A fitted model's guesses for known or invented materials (not first-principles results)

We ran ML-r²SCAN on Ni3Rh4Ir (space group C2/m) and found that its 44 component of the elastic stiffness tensor in Voigt notation is 156 GPa. We ran ML-r²SCAN+rVV10 on C14H16CuTe2O6 (space group P2_1/c) and found that its valence-band separation Ev1 − Ev2 within the VBM spin channel is 0.02 eV. We ran ML-r²SCAN on Y2Hf2O5Se2 (space group I4/mmm) and found that its electron effective mass me* along the c direction is 3 m_0. We ran ML-r²SCAN+rVV10 on SrAgCrTe3 (space group P2_1/m) and found that its predicted rate of change of the minimum vertical gap with the natural logarithm of volume is -0.5 eV. We ran ML-r²SCAN on Na7N2H (space group R-3m) and found that its hole effective mass in the ab plane is 4 m_0. When MoSeO (space group P3m1) is calculated with ML-r²SCAN+rVV10, the hole effective mass in the ab plane is 0.8 m_0. We ran ML-HSE06 on NiSb2O6 (space group P4/mmm) and found that its real part of the refractive index is 2.0. We ran ML-r²SCAN on DyMgSn (space group I4/mmm) and found that its square root of the mean-square Fermi velocity is 5.5 ×10⁵ m/s. We ran ML-r²SCAN+rVV10 on Rh (001) on Pt2Si (112) (remark: this method failed a lab check) and found that its W_adh (upper limit 2 × metal surface energy) is 4.2 J/m2. When CaS (100) on cubic Zr (111), fit 4 is calculated with ML-r²SCAN+rVV10, the shortest nearest-neighbour distance across the interface is 2.7 Å. When GeF2 (space group P2_12_12_1) is calculated with ML-r²SCAN+rVV10 and r²SCAN, the hydrostatic piezoelectric strain coefficient (magnitude) is 0.0 pC/N. When MgIn2SiN4 (space group I-42m) is calculated with ML-r²SCAN shifted to the HSE06 gap, the refractive index at 589 nm (E ⊥ c) is 2.4.